Learned estimates of DFT results for real and hypothetical materials (not calculations):

With ML-r²SCAN, we obtain for Dy$_2$MoO$_6$ (dysprosium oxymolybdate) in #15 a mean κ$_{lat}$ at 300 K with no phonon–isotope scattering (r2SCAN phonon BTE) of 2.83 W/(m·K). Calculations on Cu$_3$SrO$_4$ in #65 (temp. 300 K) with ML-r²SCAN yield an isotopically pure κ$_{ph}$ of 6.6 W/(m·K). With ML-r²SCAN, we obtain for BaScIO$_6$ in #149 a mean κ$_{lat}$ at 300 K with no phonon–isotope scattering (r2SCAN phonon BTE) of 4.4 W/(m·K). Calculations on Th$_2$SrBaO$_6$ in #129 with ML-r²SCAN yield a mean κ$_{lat}$ at 300 K with no phonon–isotope scattering (r2SCAN phonon BTE) of 2.15 W/(m·K).